Machine-learning estimates, not calculations

{"formula": "Be(0001) in contact with Ga2O3(100) (β-gallia structure)", "xc": "estimated r2SCAN+rVV10", "remark": "this method failed a lab check: a work of adhesion's change between two substrates", "work of separation (WoS) [J m⁻²]": 0.62}
{"formula": "R-3m Ti5Al2C3(0001) on I4/mmm Th2N2Te(103)", "xc": "estimated r2SCAN+rVV10", "remark": "this method failed a lab check: work of separation", "work of interfacial separation [J m⁻²]": 2.29}
{"formula": "P63/mmc AuSn(0001) on Fm-3m PmPo(100)", "xc": "estimated r2SCAN+rVV10", "work of interfacial separation [J m⁻²]": 1.44}
{"formula": "cubic Ta(110)/cubic SrHg(110) interface", "xc": "estimated r2SCAN+rVV10", "work of interfacial separation [J m⁻²]": 2.08}
{"formula": "P63/mmc BaAgSb(0001) on I4/mmm Sr4As2O(101)", "xc": "estimated r2SCAN+rVV10", "work of interfacial separation [J m⁻²]": 1.05}
{"formula": "cubic InTe(111)/hexagonal Re(0001) interface", "xc": "estimated r2SCAN+rVV10", "work of interfacial separation [J m⁻²]": 2.03}
{"formula": "rhombohedral Al4C3(0001)/hexagonal CdSe(0001)A interface", "xc": "estimated r2SCAN+rVV10", "work of interfacial separation [J m⁻²]": 0.28}
{"formula": "orthorhombic PtGe2(110)/rhombohedral NaHoS2(10-14) interface", "xc": "estimated r2SCAN+rVV10", "remark": "this method failed a lab check: work of separation", "work of interfacial separation [J m⁻²]": 0.67}
{"formula": "monoclinic Ni3Sn4(100)/hexagonal Ti2GaN(0001) interface", "xc": "estimated r2SCAN+rVV10", "work of interfacial separation [J m⁻²]": 3.98}
{"formula": "Fm-3m PbF2(110) on I-4m2 KGa3(112)", "xc": "estimated r2SCAN+rVV10", "work of interfacial separation [J m⁻²]": 0.53}
{"formula": "Fm-3m HfO2(111) on P63/mmc CaIn2P2(0001)", "xc": "estimated r2SCAN+rVV10", "work of interfacial separation [J m⁻²]": 0.87}
{"formula": "cubic PrH2(110)/rhombohedral Ba3As2O8(01-12) interface", "xc": "estimated r2SCAN+rVV10", "remark": "this method failed a lab check: work of separation", "work of interfacial separation [J m⁻²]": 1.18}
{"formula": "R-3m CuCrO2(1-102) on F-43m CdTe(100)", "xc": "estimated r2SCAN+rVV10", "work of interfacial separation [J m⁻²]": 0.51}
{"formula": "hexagonal TiSe(10-10)/cubic LuRh2(110) interface", "xc": "estimated r2SCAN+rVV10", "work of interfacial separation [J m⁻²]": 2.6}
{"formula": "cubic Al(110)/orthorhombic Cu2MgSiS4(010) interface", "xc": "estimated r2SCAN+rVV10", "remark": "this method failed a lab check: work of separation", "work of interfacial separation [J m⁻²]": 0.79}
{"formula": "cubic ZrIr3(111)/cubic ZrRh3(110) interface", "xc": "estimated r2SCAN+rVV10", "work of interfacial separation [J m⁻²]": 4.4}
{"formula": "CuZn(110) on VSi-ended V3Si(001) (A15 structure)", "xc": "estimated r2SCAN+rVV10", "remark": "this method has passed no lab check, and failed one on pairs that react", "work of separation (WoS) [J m⁻²]": 3.57}
{"formula": "hexagonal Re(0001)/cubic TiIr3(111) interface", "xc": "estimated r2SCAN+rVV10", "work of interfacial separation [J m⁻²]": 6.37}
{"formula": "orthorhombic YGe(010)/hexagonal Ru(10-10) interface", "xc": "estimated r2SCAN+rVV10", "work of interfacial separation [J m⁻²]": 4.06}
{"formula": "Be(0001) on C-ended W2C(110) (ζ-Fe2N structure)", "xc": "estimated r2SCAN+rVV10", "remark": "this method has passed no lab check, and failed one on pairs that react", "work of separation (WoS) [J m⁻²]": 2.86}
{"formula": "Fm-3m Pt(111) on P4/nmm Ba2OTe(001)", "xc": "estimated r2SCAN+rVV10", "remark": "this method failed a lab check: work of separation", "work of interfacial separation [J m⁻²]": 1.33}
{"formula": "tetragonal Ta2Se(001)/orthorhombic RuAl2(001) interface", "xc": "estimated r2SCAN+rVV10", "remark": "this method failed a lab check: work of separation", "work of interfacial separation [J m⁻²]": 0.77}
{"formula": "hexagonal MoN(10-10)/tetragonal NbAs(001) interface", "xc": "estimated r2SCAN+rVV10", "work of interfacial separation [J m⁻²]": 4.6}
{"formula": "I4/mcm Ni2B(101) on Fm-3m YPo(100)", "xc": "estimated r2SCAN+rVV10", "work of interfacial separation [J m⁻²]": 2.37}
{"formula": "orthorhombic CaBr2(010)/trigonal BaMg2P2(10-11) interface", "xc": "estimated r2SCAN+rVV10", "work of interfacial separation [J m⁻²]": 0.33}
{"formula": "cubic Cs(111)/rhombohedral Sb2Te3(0001) interface", "xc": "estimated r2SCAN+rVV10", "remark": "this method failed a lab check: work of separation", "work of interfacial separation [J m⁻²]": 0.66}
{"formula": "Pm-3m TiTc(110) on Pnnm In4Te3(010)", "xc": "estimated r2SCAN+rVV10", "remark": "this method failed a lab check: work of separation", "work of interfacial separation [J m⁻²]": 1.31}
{"formula": "Pmn21 Cu2MgSiSe4(010) on Pmn21 Cu2HgSiSe4(010)", "xc": "estimated r2SCAN+rVV10", "work of interfacial separation [J m⁻²]": 0.6}
{"formula": "orthorhombic HfSi2(010)/tetragonal BaCu2O2(001) interface", "xc": "estimated r2SCAN+rVV10", "remark": "this method failed a lab check: work of separation", "work of interfacial separation [J m⁻²]": 2.32}
{"formula": "P6422 TaSi2(10-10) on Im-3m V(100)", "xc": "estimated r2SCAN+rVV10", "work of interfacial separation [J m⁻²]": 4.59}
{"formula": "cubic Si(110)/cubic PbSe(110) interface", "xc": "estimated r2SCAN+rVV10", "work of interfacial separation [J m⁻²]": 1.13}
{"formula": "Fd-3m LiGa(111) on P63/mmc Pt2B(0001)", "xc": "estimated r2SCAN+rVV10", "work of interfacial separation [J m⁻²]": 2.43}